Properties predicted by machine learning for real and hypothetical materials (not calculations).

monolayer WSSe (S side down) on Cu3Au(111) by ML-r2SCAN+rVV10 → work of adhesion W_adh for rigid separation 0.7 J m-2
ScTaTi3AsC2 (space group F222) by ML-r2SCAN → shear modulus of elasticity 107 GPa
Fm-3m Li2Te (111) grown on P-3m1 PtS2 (0001) by ML-r2SCAN+rVV10 with HSE06 band edges → valence band step from PtS2 to Li2Te 0.7 eV
Mg5CaAs4 (space group P-3m1, No. 164), Al interstitial, optimal growth conditions for forming the defect by ML-r2SCAN with HSE06 band edges (remark: further charges may be stable) → defect formation energy at mid-gap 2.1 eV